Formula & Space group & Functional & Remark & Estimated energy gap [eV] \\
\hline
Sr3Ca2O5 & C2/m & ML-hybrid DFT (HSE06) & - & 4.94 \\
Sr4Ca2Si3O9(CN2)3 & C2/c, No. 15 & ML-PBE0 & - & 6.34 \\
Fe2SeI3 & P3m1, No. 156 & ML-hybrid DFT (HSE06) & - & 1.24 \\
Ca2WO5 & P1, No. 1 & ML-hybrid DFT (HSE06) & - & 4.43 \\
InHfTe2 & P-3m1, No. 164 & ML-hybrid DFT (HSE06) & - & 0.00 \\
K2CaBr4 & P2_1/c, No. 14 & ML-hybrid DFT (HSE06) & - & 5.70 \\
Ca2Al2Se5 & Fmmm, No. 69 & ML-GW (G0W0@r2SCAN) & - & 3.54 \\
Cs2TeBr2Cl2 & Cmmm, No. 65 & ML-hybrid DFT (HSE06) & - & 2.38 \\
Li2Sm3AlFeGe3O7 & P-1, No. 2 & ML-hybrid DFT (HSE06) & 4f levels left out & 1.04 \\
Sr4Ca6SiSn2Pt6 & R3m, No. 160 & ML-hybrid DFT (HSE06) & - & 0.00 \\
LiVSF4 & P2_1/c, No. 14 & ML-hybrid DFT (HSE06) & - & 2.19 \\
HfZrN2ClBr & P2_1/m, No. 11 & ML-hybrid DFT (HSE06) & - & 3.02 \\
Ti8V9Au3C25N3 & C2 & ML-hybrid DFT (HSE06) & - & 0.00 \\
K6Ba4PtS18 & P-1, No. 2 & ML-DD-r2SCANH & - & 3.13 \\
ZrVSbO6 & P-31c, No. 163 & ML-hybrid DFT (HSE06) & - & 2.79 \\
Pb2LuGa3O8 & Pn-3m & ML-hybrid DFT (HSE06) & - & 4.00 \\